# Predictions of a model fitted to DFT for known or invented materials

| compound | space group | theory | remark | result |
|---|---|---|---|---|
| La₂Pd₄CoGa₃ | P-4m2 | ML-r²SCAN | - | cohesive energy 4.5 eV/atom |
| IrTa₃Sb₁₂O₃₂ | P1 | ML-r²SCAN | - | valence band DOS mass 8 m_0 |
| GaAs0.1875P0.8125/Hg0.25Zn0.75S0.625Se0.375 on GaAs(001) | - | ML-HSE06 + SOC | - | estimated bandgap of Hg₀.₂₅Zn₀.₇₅S₀.₆₂₅Se₀.₃₇₅ 1.9 eV |
| tetragonal InPS₄(100)/cubic Ge(110) heterostructure, fit 2 | - | ML-r2SCAN+rVV10 with HSE06 band edges | - | conduction-band edge of InPS₄ above that of Ge 0.9 eV |
| Ir2Ga | Pnma | ML-r²SCAN | - | VLT (10 nm film) 14 % |
| scheelite-type SrZnF₄(101) deposited on hexagonal MgO(10-10) | - | ML-r2SCAN+rVV10 | - | interfacial dipole shift 0.0 eV |
| CsNaTeCl₆ | P312 | ML-r2SCAN+rVV10 | - | V/N 34 A^3/atom |
| Co₄Si₃ | Im-3m | ML-r²SCAN | - | DOS at the Fermi level 0.29 per eV per atom |
| CaNb₆Sn₆ | P6/mmm | ML-r²SCAN | - | Poisson ratio (ν) 0.23 |
| CaYAu₂Ga₂ | P-3m1 | ML-r²SCAN | - | reflectivity (550 nm) 52 % |
| Ga3Sc2Br9 | Cc | ML-r2SCAN+U+rVV10 | - | isochoric specific heat capacity (298 K) 0.33 J/(g K) |
| SbSc₄TeAs₂ | P2/m | ML-r²SCAN | - | cohesive energy E_c including the spin-orbit interaction 4.7 eV/atom |
| Hf₂TaC₂ | P-3m1 | ML-r²SCAN | - | V/N 14 A^3/atom |
| film of Co(0001) on Al-terminated Ti₃AlC₂(0001) | - | ML-r2SCAN+rVV10 | this method failed a lab check | metal–substrate work of adhesion W_a (not exceeding 2σ_metal) 3.8 J m⁻² |
| Ra₂BeCl₆ | Immm | ML-r2SCAN shifted to the HSE06 gap | - | energy at which direct absorption first reaches 10 per micrometre 7.6 eV |
| Mg₂HfAl₅ | I4/mmm | ML-r²SCAN | - | imaginary dielectric function ε_2(633 nm) 35 |